SrCdO2 [P4/mmm], (101) surface by ML-DFT-r2SCAN → valence band maximum below the vacuum level 4.02 eV
Mg₄TeSe₃ [I4̄2m], (102) surface plane by ML-DFT-r2SCAN → valence band maximum below the vacuum level 6.23 eV
U₂HfO₈ [P2₁3], (110) surface plane by ML-DFT-r2SCAN → valence band maximum below the vacuum level 7.81 eV
RbTlSnTeSe2 [Pnma], (001) surface by ML-r2SCAN+rVV10 → valence band maximum below the vacuum level 4.79 eV
SnAg₂BaSe₃S [P1], (210) surface plane by ML-DFT-r2SCAN → valence band maximum below the vacuum level 5.20 eV
MgNp2O6 [P42/mnm], (110) surface by ML-DFT-r2SCAN → valence band maximum below the vacuum level 5.86 eV
C₁₃H₁₄AgClN₂O₄S₂ [P1̄], (100) surface plane by ML-r2SCAN+rVV10 → valence band maximum below the vacuum level 5.29 eV
BiNaO₂ [P6₃/mmc], (0001) surface plane by ML-DFT-r2SCAN → valence band maximum below the vacuum level 3.03 eV